Estimates from a network trained on simulations for real and hypothetical materials (not calculations):

Q: What does ML-DFT (r2SCAN) give for Ru4Sc3Sn (Im-3m)?
A: The formation energy from the elements is -0.56 eV per atom.

Q: What does ML-r2SCAN with HSE06 band edges give for ErPt3/SiGe(110) (remark: this method failed a lab check; 4f levels left out)?
A: The n-type Schottky barrier is 0.80 eV.